ML estimates for known or invented materials (not simulated directly)

We ran ML-r2SCAN and r2SCAN+rVV10 on rubidium tin iodide (Pnma) and found that its static dielectric constant ε<sub>0</sub> is 19. When CuZnV<sub>2</sub>O<sub>7</sub> (C2) is calculated with ML-r2SCAN+U and HSE06, the static dielectric constant ε<sub>0</sub> is 11. When Mg4Nb2O9 (P-3c1) is calculated with ML-HSE06, the static dielectric constant ε<sub>0</sub> is 13. We ran ML-r2SCAN+U and HSE06 on KNpTaO<sub>6</sub> (Imma) and found that its static dielectric constant ε<sub>0</sub> is 28. When Sr<sub>2</sub>Si<sub>3</sub>O<sub>8</sub> (P-1) is calculated with ML-r²SCAN, the static dielectric constant ε<sub>0</sub> is 7. We ran ML-r2SCAN+U, with HSE06's ε∞ on Li<sub>7</sub>W<sub>5</sub>O<sub>16</sub> (P1) and found that its static dielectric constant ε<sub>0</sub> is 17. When BeZnS<sub>2</sub> (P-4m2) is calculated with ML-r²SCAN, the static dielectric constant ε<sub>0</sub> is 8. When TlIn7Hg2P8S2 (P21/m) is calculated with ML-r2SCAN+rVV10, the static dielectric constant ε<sub>0</sub> is 17. When NaAlTe<sub>2</sub> (R-3m) is calculated with ML-r²SCAN, the static dielectric constant ε<sub>0</sub> is 16. When K<sub>2</sub>SnPd<sub>3</sub>F<sub>12</sub> (C2/c) is calculated with ML-r²SCAN, the static dielectric constant ε<sub>0</sub> is 5.9. When Nb<sub>2</sub>Al<sub>5</sub>Se<sub>3</sub>O<sub>18</sub> (Pnnm) is calculated with ML-r2SCAN and HSE06, the static dielectric constant ε<sub>0</sub> is 11. When CaBi<sub>2</sub>Se<sub>4</sub> (Pm) is calculated with ML-r2SCAN0, the static dielectric constant ε<sub>0</sub> is 35. When iridium sesquisulfide (P-6) is calculated with ML-r²SCAN, the static dielectric constant ε<sub>0</sub> is 18. We ran ML-r²SCAN on Mg2ZrO4 (Imma) and found that its static dielectric constant ε<sub>0</sub> is 14. We ran ML-r2SCANh on CaAlSiBN<sub>2</sub>O<sub>3</sub> (P2<sub>1</sub>2<sub>1</sub>2<sub>1</sub>) and found that its static dielectric constant ε<sub>0</sub> is 9. When ZnCoS<sub>2</sub> (F-43m) is calculated with ML-r2SCAN and r2SCAN+rVV10, the static dielectric constant ε<sub>0</sub> is 9. We ran ML-r2SCAN+U and HSE06 on Ba3ZrCr2NiO10 (C2) and found that its static dielectric constant ε<sub>0</sub> is 29. When Ca<sub>9</sub>TiSiP<sub>6</sub>O<sub>28</sub> (Pmma) is calculated with ML-r²SCAN, the static dielectric constant ε<sub>0</sub> is 11. We ran ML-r2SCAN+U and PBEsol+U on LaCu<sub>3</sub>Al<sub>4</sub>O<sub>12</sub> (Im-3) and found that its static dielectric constant ε<sub>0</sub> is 16. We ran ML-HSEsol on Zn3PCl3 (Pm) and found that its static dielectric constant ε<sub>0</sub> is 7. We ran ML-r2SCAN and r2SCAN+rVV10 on chromium sulfur bromide (F-43m) and found that its static dielectric constant ε<sub>0</sub> is 8. We ran ML-r²SCAN on BaTcH9 (Cmcm) and found that its static dielectric constant ε<sub>0</sub> is 11. When Sr<sub>2</sub>MgAsP (Cmc2<sub>1</sub>) is calculated with ML-r2SCAN and r2SCAN+rVV10, the static dielectric constant ε<sub>0</sub> is 14. When CsInMo<sub>2</sub>O<sub>8</sub> (P-3) is calculated with ML-r2SCAN+U and HSE06, the static dielectric constant ε<sub>0</sub> is 6.5.